Estimated by a model fitted to DFT

Crystal, Method, Remark, W_sep [J m⁻²]
hexagonal NiSb(10-10) on a trigonal Nd2O2Se(0001) substrate, surrogate r²SCAN+rVV10, this method failed a lab check: work of separation, 0.5